Estimates, from a fitted model

Columns: ML-estimated Debye temperature [kelvin]; ML-estimated incompressibility [GPa]; ML-estimated highest Raman-active frequency [cm^-1]; ML-estimated enthalpy of formation [eV/atom]
magnesium germanium diarsenide 296 63 313 -0.34
CrPTe2.94Se0.06 191 32.1 390 -0.21
K3Dy(PO4)2 397 55 1108 -2.94
intermetallic Ir7Sc3 (P6_3/mmc) 301 235 266 -0.63
ZrPt2Zn 199 182 185 -0.89
barium magnesium phosphide Ba2MgP2 239 39.8 302 -1.16
titanium niobium germanide Ti2NbGe 336 142 297 -0.51
cobalt boride Co7B3 (P6_3mc) 543 250 616 -0.23
NiS3Ta 264 47.1 421 -0.90
ZrPS 438 122 399 -1.47
intermetallic RhAlPd2 328 191 269 -0.58
neodymium cerium platinum phosphide Nd0.85Ce0.15Pt3P 224 160 331 -1.05
TaPbSe0.5S1.5 160 71 376 -0.93
Al4LuMg 395 76 332 -0.30
manganese silicide Mn2Si5 708 151 478 -0.24
LiPH6 369 9.5 2188 -0.07